Within ML-r²SCAN, La2Pd5Zn5 (space group Pmmm) is found to have a reflectance (633 nm) of 62.0 %.
Ag$_{4}$Pd$_{2}$Sr$_{3}$ (space group C2/m, no. 12) was studied in ML-r²SCAN, where its reflectance (633 nm) equals 53.1 %.
CaTb4Zn7 (space group R-3) was studied in ML-r²SCAN, where its reflectance (633 nm) equals 57.6 %.
BaSbGaZn (space group Amm2, no. 38) was studied in ML-r²SCAN, where its reflectance (633 nm) equals 48.2 %.
Within ML-r²SCAN, LaCu$_{3}$ (space group Fm$\bar{3}$m, no. 225) is found to have a reflectance (633 nm) of 58.9 %.
Within ML-r²SCAN+rVV10, ordered CuTe$_{0.75}$S$_{0.25}$ (space group Pmm2, no. 25) is found to have a reflectance (633 nm) of 75.7 %.
Mn$_{2}$Zr (space group P6$_{3}$/mmc, no. 194) was studied in ML-r²SCAN, where its reflectance (633 nm) equals 56.8 %.
Ti$_{8}$LaSr$_{30}$Sb$_{3}$ (space group Cm, no. 8) was studied in ML-r²SCAN, where its reflectance (633 nm) equals 54.0 %.
Zn$_{4}$ScLa$_{3}$ (space group P4/mmm, no. 123) was studied in ML-r²SCAN, where its reflectance (633 nm) equals 60.0 %.
Sb$_{3}$O (space group Pmm2, no. 25) was studied in ML-r²SCAN, where its reflectance (633 nm) equals 62.1 %.
Within ML-r²SCAN, Al$_{2}$CuNi$_{4}$Sc (space group P4/mmm, no. 123) is found to have a reflectance (633 nm) of 54.5 %.
Within ML-r²SCAN, Pt$_{2}$Ba$_{3}$Si$_{3}$ (space group Cmcm, no. 63) is found to have a reflectance (633 nm) of 42.7 %.